Machine-learning estimates, not calculations

film of hexagonal strontium(101̄0) on silicon carbide (110) [F4̄3m]
functional: ML-estimated r2SCAN+rVV10
remark: this method failed a lab check: work of separation
interfacial work of separation: 2.04 J m⁻²

film of fcc aluminum(111) on cubic MgPd(111)
functional: ML-estimated r2SCAN+rVV10
interfacial work of separation: 2.98 J m⁻²

film of cubic beryllium selenide (110) on chalcopyrite copper indium telluride (110)
functional: ML-estimated r2SCAN+rVV10
interfacial work of separation: 0.21 J m⁻²

film of trigonal Ni₂In₃(0001) on hexagonal SrAg₅(0001)
functional: ML-estimated r2SCAN+rVV10
interfacial work of separation: 1.92 J m⁻²